Estimates for ideal, clean interfaces

TaN-terminated TaN(101̄1) (tungsten carbide structure) with a Sr(111) overlayer by ML-predicted r²SCAN+rVV10 (remark: this method has passed no lab check, and failed one on pairs that react) => work of separation W_sep 2.2 J/m2
cubic Xe(111) with a trigonal SnSe₂(0001) overlayer by ML-predicted r²SCAN+rVV10 => work of separation W_sep 0.1 J/m2